Estimated by a model fitted to DFT

Crystal	Theory	Remark	Work of separation [J/m²]
bcc lithium(100) deposited on orthorhombic barium iodide (101)	ML-estimated r²SCAN+rVV10	this method failed a lab check: work of separation	0.5
cubic yttrium dihydride (110) deposited on 1T-PtTe2(0001)	ML-estimated r²SCAN+rVV10	-	1.3
α-Ta(110) deposited on orthorhombic V2B3(111)	ML-estimated r²SCAN+rVV10	-	4.9
Pm-3m NbIr3(110) on Pnma FeB(001)	ML-estimated r²SCAN+rVV10	-	4.6
orthorhombic palladium monosilicide (101) deposited on cubic lithium sulfide (111)	ML-estimated r²SCAN+rVV10	this method failed a lab check: work of separation	0.6
I4/mcm Hf2Si(001) on F-43m BP(110)	ML-estimated r²SCAN+rVV10	this method failed a lab check: work of separation	3.5
α-W(100) deposited on cubic zinc sulfide (110)	ML-estimated r²SCAN+rVV10	this method failed a lab check: work of separation	2.5
cubic ruthenium aluminide (100) deposited on cubic strontium fluoride (111)	ML-estimated r²SCAN+rVV10	this method failed a lab check: work of separation	0.8
tungsten dioxide (111) (tugarinovite type)–hafnium(0001) interface	ML-estimated r²SCAN+rVV10	this method has passed no lab check, and failed one on pairs that react	3.5
I-4 Ti3Ge(101) on I4/mcm Ba3SiO5(110)	ML-estimated r²SCAN+rVV10	this method failed a lab check: work of separation	2.1
orthorhombic Hf3AlN(010) deposited on orthorhombic Rb2P3(001)	ML-estimated r²SCAN+rVV10	this method failed a lab check: work of separation	0.6
fcc platinum(100) deposited on orthorhombic hafnium disilicide (010)	ML-estimated r²SCAN+rVV10	-	5.3